Properties predicted by machine learning for materials that may not exist

GaAsSb (Sb fraction 0.3125)/InAs$_{0.5}$P$_{0.25}$Sb$_{0.25}$ interface, (001) orientation, at the in-plane lattice constant of In$_{0.75}$Al$_{0.25}$As by ML-HSE06+SOC (remark: this method failed a lab check) → VBM of GaAs$_{0.6875}$Sb$_{0.3125}$ relative to InAs$_{0.5}$P$_{0.25}$Sb$_{0.25}$ 0.09 eV
InGaSb (In fraction 0.125)/InPSb (Sb fraction 0.5) interface, (001) orientation, at the in-plane lattice constant of InP by ML-HSE06+SOC (remark: this method failed a lab check) → VBM of In$_{0.125}$Ga$_{0.875}$Sb relative to InP$_{0.5}$Sb$_{0.5}$ 0.42 eV
In$_{0.8125}$Al$_{0.125}$Ga$_{0.0625}$As/In$_{0.25}$Al$_{0.75}$As$_{0.25}$Sb$_{0.75}$ interface, (001) orientation, at the in-plane lattice constant of In$_{0.625}$Al$_{0.375}$As by ML-HSE06+SOC (remark: this method failed a lab check) → VBM of In$_{0.8125}$Al$_{0.125}$Ga$_{0.0625}$As relative to In$_{0.25}$Al$_{0.75}$As$_{0.25}$Sb$_{0.75}$ -0.42 eV
ZnCdS (Zn fraction 0.4375)/AlAsP (P fraction 0.5625) interface, (001) orientation, at the in-plane lattice constant of GaAs by ML-HSE06+SOC (remark: this method failed a lab check) → VBM of Zn$_{0.4375}$Cd$_{0.5625}$S relative to AlAs$_{0.4375}$P$_{0.5625}$ -0.89 eV
GaAs$_{0.125}$P$_{0.625}$Sb$_{0.25}$/InGaAs (In fraction 0.125) interface, (001) orientation, at the in-plane lattice constant of GaAs by ML-HSE06+SOC (remark: this method failed a lab check) → VBM of GaAs$_{0.125}$P$_{0.625}$Sb$_{0.25}$ relative to In$_{0.125}$Ga$_{0.875}$As 0.04 eV
InAlAs (In fraction 0.4375)/AlGaSb (Al fraction 0.5625) interface, (001) orientation, at the in-plane lattice constant of GaAs$_{0.0625}$Sb$_{0.9375}$ by ML-HSE06+SOC (remark: this method failed a lab check) → VBM of In$_{0.4375}$Al$_{0.5625}$As relative to Al$_{0.5625}$Ga$_{0.4375}$Sb -0.55 eV
SiGe (Ge fraction 0.6875)/SiGe (Ge fraction 0.40625) interface, (001) orientation, at the in-plane lattice constant of Ge by ML-HSE06+SOC (remark: this method failed a lab check) → VBM of Si$_{0.3125}$Ge$_{0.6875}$ relative to Si$_{0.59375}$Ge$_{0.40625}$ 0.15 eV
MgSSe (Se fraction 0.1875)/magnesium sulfide interface, (110) orientation, at the in-plane lattice constant of GaAs by ML-HSE06+SOC (remark: this method failed a lab check) → VBM of MgS$_{0.8125}$Se$_{0.1875}$ relative to MgS 0.32 eV
In$_{0.25}$Ga$_{0.75}$As$_{0.625}$Sb$_{0.375}$/In$_{0.75}$Al$_{0.25}$As$_{0.75}$Sb$_{0.25}$ interface, (110) orientation, at the in-plane lattice constant of MgSe$_{0.25}$Te$_{0.75}$ by ML-HSE06+SOC (remark: this method failed a lab check) → VBM of In$_{0.25}$Ga$_{0.75}$As$_{0.625}$Sb$_{0.375}$ relative to In$_{0.75}$Al$_{0.25}$As$_{0.75}$Sb$_{0.25}$ 0.27 eV
Zn0.375Cd0.625S0.0625Se0.9375/AlAs0.5Sb0.5 on InP(001) by ML-HSE06+SOC (remark: this method failed a lab check) → VBM of Zn$_{0.375}$Cd$_{0.625}$S$_{0.0625}$Se$_{0.9375}$ relative to AlAs$_{0.5}$Sb$_{0.5}$ -0.96 eV
germanium/AlGaP (Al fraction 0.625) interface, (110) orientation, at the in-plane lattice constant of Ge by ML-HSE06+SOC (remark: this method failed a lab check) → VBM of Ge relative to Al$_{0.625}$Ga$_{0.375}$P 1.33 eV
In$_{0.0625}$Al$_{0.3125}$Ga$_{0.625}$N/gallium antimonide interface, (10$\bar{1}$0) orientation, at the in-plane lattice constant of InN by ML-HSE06+SOC (remark: this method failed a lab check) → VBM of In$_{0.0625}$Al$_{0.3125}$Ga$_{0.625}$N relative to GaSb -1.11 eV
Ge/In0.625Al0.25Ga0.125As0.3125P0.6875 on Ge(110) by ML-HSE06+SOC (remark: this method failed a lab check) → VBM of Ge relative to In$_{0.625}$Al$_{0.25}$Ga$_{0.125}$As$_{0.3125}$P$_{0.6875}$ 0.84 eV
AlGaAs (Al fraction 0.25)/SiGe (Ge fraction 0.40625) interface, (110) orientation, at the in-plane lattice constant of Ge by ML-HSE06+SOC (remark: this method failed a lab check) → VBM of Al$_{0.25}$Ga$_{0.75}$As relative to Si$_{0.59375}$Ge$_{0.40625}$ -0.33 eV
Si0.875Ge0.125/Si0.5625Ge0.4375 on Si(110) by ML-HSE06+SOC (remark: this method failed a lab check) → VBM of Si$_{0.875}$Ge$_{0.125}$ relative to Si$_{0.5625}$Ge$_{0.4375}$ -0.34 eV
GaAsSb (Sb fraction 0.125)/SiGe (Ge fraction 0.6875) interface, (110) orientation, at the in-plane lattice constant of Ge by ML-HSE06+SOC (remark: this method failed a lab check) → VBM of GaAs$_{0.875}$Sb$_{0.125}$ relative to Si$_{0.3125}$Ge$_{0.6875}$ -0.15 eV
In0.8125Ga0.1875As/Al0.9375Ga0.0625Sb on InP(001) by ML-HSE06+SOC (remark: this method failed a lab check) → VBM of In$_{0.8125}$Ga$_{0.1875}$As relative to Al$_{0.9375}$Ga$_{0.0625}$Sb -0.40 eV
SiGe (Ge fraction 0.5)/SiGe (Ge fraction 0.375) interface, (001) orientation, at the in-plane lattice constant of Ge by ML-HSE06+SOC (remark: this method failed a lab check) → VBM of Si$_{0.5}$Ge$_{0.5}$ relative to Si$_{0.625}$Ge$_{0.375}$ 0.05 eV
In$_{0.5}$Al$_{0.375}$Ga$_{0.125}$As/MgSeTe (Te fraction 0.6875) interface, (001) orientation, at the in-plane lattice constant of InAs by ML-HSE06+SOC (remark: this method failed a lab check) → VBM of In$_{0.5}$Al$_{0.375}$Ga$_{0.125}$As relative to MgSe$_{0.3125}$Te$_{0.6875}$ 0.75 eV
InGaAs (In fraction 0.375)/Al$_{0.6875}$Ga$_{0.3125}$As$_{0.75}$Sb$_{0.25}$ interface, (001) orientation, at the in-plane lattice constant of InP by ML-HSE06+SOC (remark: this method failed a lab check) → VBM of In$_{0.375}$Ga$_{0.625}$As relative to Al$_{0.6875}$Ga$_{0.3125}$As$_{0.75}$Sb$_{0.25}$ 0.07 eV
InAsP (P fraction 0.3125)/AlAsSb (Sb fraction 0.3125) interface, (001) orientation, at the in-plane lattice constant of InP by ML-HSE06+SOC (remark: this method failed a lab check) → VBM of InAs$_{0.6875}$P$_{0.3125}$ relative to AlAs$_{0.6875}$Sb$_{0.3125}$ 0.09 eV
HgZnSe (Hg fraction 0.375)/Al$_{0.1875}$Ga$_{0.8125}$As$_{0.75}$Sb$_{0.25}$ interface, (001) orientation, at the in-plane lattice constant of Hg$_{0.5625}$Mg$_{0.4375}$S by ML-HSE06+SOC (remark: this method failed a lab check) → VBM of Hg$_{0.375}$Zn$_{0.625}$Se relative to Al$_{0.1875}$Ga$_{0.8125}$As$_{0.75}$Sb$_{0.25}$ -0.70 eV
In$_{0.125}$Ga$_{0.875}$As$_{0.6875}$P$_{0.3125}$/In$_{0.1875}$Al$_{0.1875}$Ga$_{0.625}$As interface, (110) orientation, at the in-plane lattice constant of AlP$_{0.625}$Sb$_{0.375}$ by ML-HSE06+SOC (remark: this method failed a lab check) → VBM of In$_{0.125}$Ga$_{0.875}$As$_{0.6875}$P$_{0.3125}$ relative to In$_{0.1875}$Al$_{0.1875}$Ga$_{0.625}$As 0.02 eV
GaAsP (P fraction 0.375)/In$_{0.3125}$Al$_{0.4375}$Ga$_{0.25}$As$_{0.625}$P$_{0.375}$ interface, (001) orientation, at the in-plane lattice constant of GaAs by ML-HSE06+SOC (remark: this method failed a lab check) → VBM of GaAs$_{0.625}$P$_{0.375}$ relative to In$_{0.3125}$Al$_{0.4375}$Ga$_{0.25}$As$_{0.625}$P$_{0.375}$ 0.23 eV
GeSn (Sn fraction 0.0625)/GaAsP (P fraction 0.4375) interface, (001) orientation, at the in-plane lattice constant of In$_{0.3125}$Al$_{0.6875}$As by ML-HSE06+SOC (remark: this method failed a lab check) → VBM of Ge$_{0.9375}$Sn$_{0.0625}$ relative to GaAs$_{0.5625}$P$_{0.4375}$ 0.62 eV
In0.4375Ga0.5625As0.75Sb0.25/Al0.125Ga0.875As0.375Sb0.625 on InP(001) by ML-HSE06+SOC (remark: this method failed a lab check) → VBM of In$_{0.4375}$Ga$_{0.5625}$As$_{0.75}$Sb$_{0.25}$ relative to Al$_{0.125}$Ga$_{0.875}$As$_{0.375}$Sb$_{0.625}$ -0.16 eV
gallium nitride/MgZnO (Mg fraction 0.3125) interface, (10$\bar{1}$0) orientation, at the in-plane lattice constant of GaN by ML-HSE06+SOC (remark: this method failed a lab check) → VBM of GaN relative to Mg$_{0.3125}$Zn$_{0.6875}$O 0.24 eV
ZnSSe (Se fraction 0.5625)/gallium phosphide interface, (001) orientation, at the in-plane lattice constant of GaP by ML-HSE06+SOC (remark: this method failed a lab check) → VBM of ZnS$_{0.4375}$Se$_{0.5625}$ relative to GaP -0.51 eV
In$_{0.25}$Ga$_{0.75}$As$_{0.4375}$P$_{0.5625}$/InGaP (In fraction 0.6875) interface, (110) orientation, at the in-plane lattice constant of GaAs$_{0.6875}$P$_{0.3125}$ by ML-HSE06+SOC (remark: this method failed a lab check) → VBM of In$_{0.25}$Ga$_{0.75}$As$_{0.4375}$P$_{0.5625}$ relative to In$_{0.6875}$Ga$_{0.3125}$P 0.13 eV
In0.625Al0.375As0.3125Sb0.6875/In0.0625Al0.9375Sb on AlAs0.1875Sb0.8125(001) by ML-HSE06+SOC (remark: this method failed a lab check) → VBM of In$_{0.625}$Al$_{0.375}$As$_{0.3125}$Sb$_{0.6875}$ relative to In$_{0.0625}$Al$_{0.9375}$Sb 0.16 eV
In0.125Ga0.875As0.125Sb0.875/In0.25Al0.1875Ga0.5625Sb on In0.8125Ga0.1875As(001) by ML-HSE06+SOC (remark: this method failed a lab check) → VBM of In$_{0.125}$Ga$_{0.875}$As$_{0.125}$Sb$_{0.875}$ relative to In$_{0.25}$Al$_{0.1875}$Ga$_{0.5625}$Sb -0.06 eV
cadmium telluride/In$_{0.5}$Ga$_{0.5}$P$_{0.75}$Sb$_{0.25}$ interface, (110) orientation, at the in-plane lattice constant of GaSb by ML-HSE06+SOC (remark: this method failed a lab check) → VBM of CdTe relative to In$_{0.5}$Ga$_{0.5}$P$_{0.75}$Sb$_{0.25}$ -0.03 eV